Learned estimates of DFT results (not first-principles results)

CoNi₅Ti₂ (Pbam, #55) by ML-r²SCAN → least unscreened plasma energy over polarisations 2.63 eV
Bi₂Rh₄Zr (P4₂/mnm, #136) by ML-DFT-LDA → states at Fermi level 0.78 per eV per atom
GaTi15O32 (Cm) by ML-r²SCAN+U shifted to the HSE06 gap → onset of direct absorption at 1 per μm 1.76 eV
BiFeO₅V (P-1, #2) by ML-r²SCAN+U → minimum lattice thermal conductivity 0.84 W/(m K)